Predictions of a model fitted to DFT for materials that may not exist

HgGe5P6Se18 [Pc]
functional: ML-r²SCAN+rVV10
shear modulus μ: 13 GPa

single-layer arsenene supported on HfN(100)
functional: ML-r²SCAN+rVV10 with HSE06 band edges
remark: this method failed a lab check
electron barrier height: 0.4 eV